Rough figures, taken from calculations and perturbed at random.

The table lists the approximate r²SCAN (1+/0) thermodynamic transition level above the valence band edge for the Al_Si-C_Si associate in beta-silicon nitride (remark: the host may rearrange around Al_Si–C_Si(+1)) as about -0.8 eV.
If approximate r²SCAN is used for a vacancy of O next to a vacancy of O in wurtzite BeO (P63mc), the resulting (1-/2-) thermodynamic transition level above the valence band edge is 6.8 eV.
Approximate HSE | the B_C-Ge_Si associate in 4H-silicon carbide (P6_3mc, hexagonal) | (1+/0) thermodynamic transition level above the valence band edge | -0.16 eV
In this work, the (1+/0) thermodynamic transition level above the valence band edge for the Sc_Hf-Ti_Hf associate in hafnia (HfO2) (Pca2_1, orthorhombic) (remark: the host may rearrange around Sc_Hf–Ti_Hf(+1)) at the approximate r²SCAN level is about 0.33 eV.
The (1+/0) thermodynamic transition level above the valence band edge obtained with approximate HSE for the Sn_Si-Te_Si associate in silicon-I is about 0.74 eV.
We report the approximate r²SCAN (0/1-) thermodynamic transition level above the valence band edge for Ga on As's site in zinc-blende GaAs (F-43m) as -0.25 eV.
